| Crystal | Symmetry | System | Functional | Formation energy E_f [eV] |
|---|---|---|---|---|
| O9 Pb1 Si3 Sr2 | P1̄ | neutral missing oxygen atom, O-rich | ML-r²SCAN | 5.4 |
| Ag1 N1 Sm3 | Cmcm | neutral missing nitrogen atom, N-rich | ML-r²SCAN | 3.7 |
| Ge2 Mn1 | I4/mcm | neutral missing germanium atom, Ge-rich | ML-r²SCAN | 1.0 |
| Mg2Cu3Ga2 | C2/m | neutral Ga vacancy, Ga-rich | ML-r²SCAN | 1.0 |
| NiPd4ZnGa2 | P4/mmm | neutral Ni vacancy, Ni-rich | ML-r²SCAN | 0.5 |
| C1 O6 Sr1 W1 | C2/c | neutral missing tungsten atom, W-rich | ML-r²SCAN | 13.8 |
| Al1 Au2 Zr3 | Fd3̄m | neutral missing aluminum atom, Al-rich | ML-r²SCAN | 2.8 |
| Ni2 O6 Pb1 Zr1 | R3 | neutral missing oxygen atom, O-rich | ML-r²SCAN | 2.3 |